Estimates for ideal, clean interfaces

interface between Ag(001) and Mo₅Si₃(101) (W5Si3 type); ML-predicted r²SCAN+rVV10 (remark: this method has passed no lab check, and failed one on pairs that react); work of separation: 2.37 J/m²
P2/c ScNbO4(010) on Pm-3m Ca3SnO(110); ML-predicted r²SCAN+rVV10; work of separation: 1.02 J/m²
Y₂BiO₂(101) covered by NbTe₄(110); ML-predicted r²SCAN+rVV10; work of separation: 0.99 J/m²
Ti₅Se₄(100) covered by RuAl(100); ML-predicted r²SCAN+rVV10; work of separation: 3.73 J/m²
P212121 Ag2SiO3(010) on Pnma GdScO3(100); ML-predicted r²SCAN+rVV10; work of separation: 1.49 J/m²
PdSe₂(001) covered by ZrRu(100); ML-predicted r²SCAN+rVV10 (remark: this method failed a lab check: work of separation); work of separation: 3.25 J/m²
Dy(0001) covered by ZrB₂(10-11); ML-predicted r²SCAN+rVV10; work of separation: 3.17 J/m²
interface between Y(0001) and Ga₂O₃(0001) (corundum structure); ML-predicted r²SCAN+rVV10 (remark: this method failed a lab check: a work of adhesion's change between two substrates); work of separation: 3.01 J/m²
Pt(001) on YAlO3(001) (orthorhombic perovskite structure); ML-predicted r²SCAN+rVV10 (remark: this method failed a lab check: a work of adhesion's change between two substrates); work of separation: 1.64 J/m²
NbAs(103) covered by hexagonal NbN(10-12); ML-predicted r²SCAN+rVV10; work of separation: 3.06 J/m²
Cs₂GeF₆(110) covered by ZnTe(110); ML-predicted r²SCAN+rVV10; work of separation: 0.24 J/m²
Te(10-10) covered by YbIn(110); ML-predicted r²SCAN+rVV10 (remark: this method failed a lab check: work of separation); work of separation: 1.46 J/m²
BiGaO₃(100) covered by ZrC(100); ML-predicted r²SCAN+rVV10 (remark: this method failed a lab check: work of separation); work of separation: 1.5 J/m²
CoSi(111) covered by LaRh₂(111); ML-predicted r²SCAN+rVV10; work of separation: 3.47 J/m²
Pnma Ru4Si3(001) on Cmc21 Bi2SiO5(110); ML-predicted r²SCAN+rVV10 (remark: this method failed a lab check: work of separation); work of separation: 2.07 J/m²
NiSb₂(101) covered by Ta₂GaC(0001); ML-predicted r²SCAN+rVV10; work of separation: 3.08 J/m²